Output of a DFT surrogate for possibly hypothetical materials (not simulated directly).

We ran ML-r²SCAN+rVV10 on rhombohedral Y2C(10-14) deposited on C15 YRh2(111), lattice match 3 and found that its work function of Y2C minus that of YRh2 is -0.82 eV. When HgFeTeCl [Cmc21] is calculated with ML-r²SCAN+rVV10, the spacing of the two lowest CBs is 0.04 eV. When GeOZr4 [P3m1] is calculated with ML-r2SCAN, the atomisation energy per atom is 6.22 eV/atom. We ran ML-r2SCAN on BiCa2OZn [P4/mmm] and found that its mean sound velocity v_m is 2.79 km s⁻¹. We ran ML-r²SCAN+rVV10 on AsNbSe5 [P2_1/m] and found that its ρ is 5.70 g/cc. When La3As2Cl2 [R-3m] is calculated with ML-r²SCAN+D4, the total magnetic moment per atom is 0.000 μB/atom. When FGa2PdSi [Cmcm] is calculated with ML-r2SCAN, the Poisson's ratio σ is 0.366. When MgSi2SrZn2 [P-3m1] is calculated with ML-r2SCAN, the optical dielectric constant (real part, 633 nm) is 17.7. We ran ML-r²SCAN+U on O6S2W [P4_2/mnm] (at 300 K) and found that its lattice thermal diffusivity α_L is 1.25 mm²/s. When FeLa2Te4 [C2/m] is calculated with ML-r²SCAN+rVV10 shifted to the HSE06 gap, the estimated offset of the absorption onset above the band gap is 0.231 eV. When Sr2In3CrS8 [R-3m] (at 300 K) is calculated with ML-r2SCAN, the lattice contribution to the thermal conductivity with 100 nm grains is 1.87 W/(m K). We ran ML-r2SCAN on SrCaMg6 [Amm2] and found that its ρ is 1.96 g/cc. When O8RbS2W [P-3] is calculated with ML-r²SCAN+U, the basal-plane hole effective mass is 13.2 mₑ. When BaCrHfO6 [P1] is calculated with ML-r²SCAN shifted to the HSE06 gap, the 589 nm birefringence is 0.163. When Al6Ca2Rh [C2/m] is calculated with ML-r2SCAN, the Fermi-level density of states is 0.318 per eV per atom. When CrF2H2 [C2/m] is calculated with ML-r²SCAN+U+rVV10, the electron effective mass m_n* (density of states) is 17.2 mₑ.